Estimates for ideal, clean interfaces

formula & method & remark & result \\
\hline
hexagonal Ru(0001) on orthorhombic Mo$_2$C(010) & estimated r²SCAN+rVV10 & - & interface separation energy 5.13 J/m2 \\
Ca(111) on KBr(001) (rock salt structure) & estimated r²SCAN+rVV10 & this method failed a lab check: a work of adhesion's change between two substrates & work of interfacial separation per unit area 0.22 J/m2 \\
Mo(110) on TaN-ended TaN(11−21) (ε-TaN structure) & estimated r²SCAN+rVV10 & this method has passed no lab check, and failed one on pairs that react & work of interfacial separation per unit area 3.59 J/m2 \\
cubic Cu$_3$Au(111) on NaTl-type LiGa(111) & estimated r²SCAN+rVV10 & - & interface separation energy 1.57 J/m2 \\
AgMg(110) on C-ended W2C(110) (ζ-Fe2N structure) & estimated r²SCAN+rVV10 & this method has passed no lab check, and failed one on pairs that react & work of interfacial separation per unit area 2.18 J/m2 \\
Sb(0001) coating on NaTaO$_3$(120) & estimated r²SCAN+rVV10 & this method failed a lab check: a work of adhesion's change between two substrates & work of interfacial separation per unit area 0.28 J/m2 \\
antifluorite Ir$_2$P(111) on tetragonal KN$_3$(100) & estimated r²SCAN+rVV10 & this method failed a lab check: work of separation & interface separation energy 0.88 J/m2 \\
P6/mmm CoSn(10-10) on Fd-3m Ge(111) & estimated r²SCAN+rVV10 & this method failed a lab check: work of separation & interface separation energy 2.06 J/m2 \\
half-Heusler LiZnP(110) on orthorhombic V$_2$MoO$_8$(010) & estimated r²SCAN+rVV10 & - & interface separation energy 1.52 J/m2 \\
monoclinic TaSe$_3$(001) on trigonal CaSb$_2$O$_6$(10$\bar{1}$1) & estimated r²SCAN+rVV10 & this method failed a lab check: work of separation & interface separation energy 0.61 J/m2 \\
P-421c Pd4S(110) on Cmcm BaPd(010) & estimated r²SCAN+rVV10 & - & interface separation energy 2.21 J/m2 \\
hcp Os(0001) on rhombohedral NaBiO$_3$(0001) & estimated r²SCAN+rVV10 & this method failed a lab check: work of separation & interface separation energy 3.65 J/m2 \\
P63/mmc V2AlC(0001) on P-62m SrAs(10-10) & estimated r²SCAN+rVV10 & this method failed a lab check: work of separation & interface separation energy 2.67 J/m2 \\
cubic Nb$_3$Ge(100) on B20 PdGa(110) & estimated r²SCAN+rVV10 & - & interface separation energy 3.39 J/m2 \\
Imm2 Cu2SnTe3(121) on Fd-3m NdPt2(111) & estimated r²SCAN+rVV10 & - & interface separation energy 2.35 J/m2 \\
413 MAX phase AlTi$_4$N$_3$(0001) on cubic CuI(110) & estimated r²SCAN+rVV10 & this method failed a lab check: work of separation & interface separation energy 2.03 J/m2 \\
hexagonal Zn(0001) on trigonal La$_2$O$_2$Se(01$\bar{1}$1) & estimated r²SCAN+rVV10 & this method failed a lab check: work of separation & interface separation energy 0.64 J/m2 \\
hexagonal Ni$_3$N(0001) on C15 YPt$_2$(111) & estimated r²SCAN+rVV10 & - & interface separation energy 3.86 J/m2 \\
orthorhombic PtGe(101) on rhombohedral Bi$_4$Se$_3$(0001) & estimated r²SCAN+rVV10 & - & interface separation energy 1 J/m2 \\
cubic YP(100) on tetragonal Cu$_2$CdSnS$_4$(001) & estimated r²SCAN+rVV10 & this method failed a lab check: work of separation & interface separation energy 1.07 J/m2 \\
γ-AgI(100) on monoclinic HfO$_2$(11$\bar{1}$) & estimated r²SCAN+rVV10 & - & interface separation energy 0.38 J/m2 \\
cubic ScS(100) on hexagonal BN(0001) & estimated r²SCAN+rVV10 & this method failed a lab check: work of separation & interface separation energy 0.31 J/m2 \\
tetragonal FePt(001) on pyrochlore Bi$_2$Ru$_2$O$_7$(100) & estimated r²SCAN+rVV10 & - & interface separation energy 2.18 J/m2 \\
cubic TiC(100) on post-perovskite CaPtO$_3$(011) & estimated r²SCAN+rVV10 & this method failed a lab check: work of separation & interface separation energy 2.65 J/m2 \\